Surrogate-model predictions

{"formula": "cubic PbS(100) on SiC(110) (F-43m)", "xc": "surrogate r2SCAN+rVV10", "work of separation [J/m²]": 1.11}
{"formula": "P4/mcc TaTe4(100) on P213 RuSi(100)", "xc": "surrogate r2SCAN+rVV10", "remark": "this method failed a lab check: work of separation", "work of separation [J/m²]": 1.39}
{"formula": "P6322 Ni3N(0001) on Im-3m W(111)", "xc": "surrogate r2SCAN+rVV10", "work of separation [J/m²]": 5}
{"formula": "cubic NdCd(111) on trigonal Hf2N2S(0001)", "xc": "surrogate r2SCAN+rVV10", "remark": "this method failed a lab check: work of separation", "work of separation [J/m²]": 1.71}
{"formula": "I4/mmm ZrH2(101) on I4/mmm NbPd3(101)", "xc": "surrogate r2SCAN+rVV10", "work of separation [J/m²]": 2.72}
{"formula": "cubic CdTe(110) on tetragonal PdS(101)", "xc": "surrogate r2SCAN+rVV10", "work of separation [J/m²]": 1.07}
{"formula": "hexagonal MoP(10-10) on cubic MgSe2(100)", "xc": "surrogate r2SCAN+rVV10", "remark": "this method failed a lab check: work of separation", "work of separation [J/m²]": 0.97}
{"formula": "tetragonal In(101) on orthorhombic FeAl3Si2(110)", "xc": "surrogate r2SCAN+rVV10", "work of separation [J/m²]": 1.47}
{"formula": "cubic Fe(100) on cubic C(111)", "xc": "surrogate r2SCAN+rVV10", "remark": "this method failed a lab check: work of separation", "work of separation [J/m²]": 4.4}
{"formula": "hexagonal Be(0001) on cubic Fe3Si(100)", "xc": "surrogate r2SCAN+rVV10", "work of separation [J/m²]": 4.01}
{"formula": "Pm-3m NiAl(110) on P6222 NbGe2(10-10)", "xc": "surrogate r2SCAN+rVV10", "work of separation [J/m²]": 2.5}
{"formula": "hexagonal Mg(10-10) on cubic Cu(111)", "xc": "surrogate r2SCAN+rVV10", "work of separation [J/m²]": 2.3}
{"formula": "tetragonal Fe2B(101) on hexagonal FeSn(20-21)", "xc": "surrogate r2SCAN+rVV10", "work of separation [J/m²]": 3.01}
{"formula": "tetragonal FePd(001) on cubic Nb(110)", "xc": "surrogate r2SCAN+rVV10", "work of separation [J/m²]": 4.85}
{"formula": "I4/mmm WSi2(110) on Im-3m Nb(111)", "xc": "surrogate r2SCAN+rVV10", "work of separation [J/m²]": 4.32}
{"formula": "Pm-3m LaPb3(111) on R-3m GaGeTe(0001)", "xc": "surrogate r2SCAN+rVV10", "remark": "this method failed a lab check: work of separation", "work of separation [J/m²]": 0.46}